{"formula": "F6 K1 Mg1 Tl1", "sg": "I222", "xc": "ML-r2SCAN+rVV10", "enthalpy of formation [eV/atom]": -2.90}
{"formula": "Ca2N/1L WSi2N4 junction", "xc": "ML-r2SCAN+rVV10 with HSE06 band edges", "remark": "this method failed a lab check", "n-type SBH [eV]": 0.20}
{"formula": "bilayer VCl2", "xc": "ML-r2SCAN+rVV10", "remark": "this method failed a lab check", "work of separation W_sep [J/m^2]": 0.203}
{"formula": "Ba2 O3 Pt1", "sg": "Immm", "case": "T = 300 K", "xc": "ML-r2SCAN", "monoisotopic lattice thermal conductivity [W/m-K]": 4.9}
{"formula": "As2 Pt1 Ru1 Zr2", "sg": "I-42d", "case": "T = 300 K", "xc": "ML-r2SCAN", "monoisotopic lattice thermal conductivity [W/m-K]": 9.8}
{"formula": "Gd1 O4 Pt2", "sg": "I4_1/a", "xc": "ML-HSE06", "predicted band gap [eV]": 0.00}
{"formula": "Bi2 N7 Nb3(101)", "sg": "P-42_1m", "xc": "ML-r2SCAN", "valence band maximum below the vacuum level [eV]": 4.88}
{"formula": "Cl4 In2 Mn1", "sg": "Pbam", "xc": "ML-r2SCAN+U+rVV10", "me* [m_0]": 0.57}
{"formula": "At3 Cr1", "sg": "P6_3/mcm", "xc": "ML-r2SCAN+rVV10", "predicted band gap [eV]": 0.79}
{"formula": "Al2 Ba2 Mo1 Se19 V6", "sg": "I-42m", "xc": "ML-r2SCAN", "hole mass [m_0]": 5.0}
{"formula": "Ca8 Pd7 Rh1 Zn4", "sg": "I4/mmm", "xc": "ML-r2SCAN", "K0 [GPa]": 60}
{"formula": "Ba1 Ca1 Pd4 Sn2", "sg": "P-6m2", "xc": "ML-r2SCAN", "Drude plasma energy ħΩ_p [eV]": 5.42}
{"formula": "Co1 Rh9 V2", "sg": "P4/mmm", "xc": "ML-r2SCAN", "shear modulus [GPa]": 148}
{"formula": "a-As32Ge6S30Sb12Se20", "xc": "ML-r2SCAN+D3", "remark": "a learned potential made the glass", "formation energy E_f [eV/atom]": -0.09}
{"formula": "AgInO2(01-12) grown on cubic GaN(110)", "xc": "ML-r2SCAN+rVV10", "remark": "this method failed a lab check", "W_sep [J/m^2]": 1.58}
{"formula": "a-Si0.73Sr0.27O1.73", "xc": "ML-r2SCAN", "remark": "a learned potential made the glass", "predicted band gap (tail states included) [eV]": 4.31}
{"formula": "Co74Ge2Zr24 metallic glass", "xc": "ML-r2SCAN", "remark": "a learned potential made the glass; the modulus is about 15% above a fully relaxed glass's", "E-modulus [GPa]": 130}
{"formula": "Cs1 Na2 O4 Sb1", "sg": "I-42m", "xc": "ML-r2SCAN+rVV10", "predicted band gap [eV]": 3.42}
{"formula": "F2 Np1 O6 P1 Sb1", "sg": "C222_1", "xc": "ML-r2SCAN+rVV10", "hole mass [m_0]": 9.8}
{"formula": "interface of Sn0.0625Si0.9375 with Ga0.25Al0.75P, strained to GaAs0.625Sb0.375 (001)", "xc": "ML-HSE06 with spin–orbit coupling", "remark": "this method failed a lab check", "Ec(Al0.75Ga0.25P) - Ec(Si0.9375Sn0.0625) [eV]": 0.34}
{"formula": "In3 Li1 S6 Ta2", "sg": "P6_3/mcm", "xc": "ML-r2SCAN+rVV10", "K0 [GPa]": 50.0}
{"formula": "Ca2 O7 V2", "sg": "C2/m", "case": "Si substituting for vanadium", "xc": "ML-HSE06", "remark": "further charges may be stable", "trap level Et − Ev (-/0) [eV]": 1.40}
{"formula": "Ca8Ga35Ir14Au6", "sg": "Pm", "xc": "ML-r2SCAN", "K0 [GPa]": 111}
{"formula": "monolayer SnSe2 on Cd(10-10)", "xc": "ML-r2SCAN+rVV10 with HSE06 band edges", "remark": "this method failed a lab check", "n-type SBH [eV]": 0.03}